Surrogate-model predictions

According to ML-r2SCAN+rVV10, orthorhombic YSi (010) covered by hexagonal NbN (10-11) has a work of separation of 3.15 J/m². According to ML-r2SCAN+rVV10, rhombohedral B6As (10-11) covered by C15 YRh2 (110) (remark: this method failed a lab check: work of separation) has a work of separation of 3.97 J/m².